crystal, symmetry, theory, formation energy from the elements [eV/atom]
CuPt3Ca2, R-3m, ML-r²SCAN, -0.87
AlYRaBaO5, P-1, ML-r²SCAN, -3.31
ZrMgLaN3, Imm2, ML-r²SCAN, -1.51
Ru3Nb3Y2C8, C2/m, ML-r2SCAN+rVV10, -0.34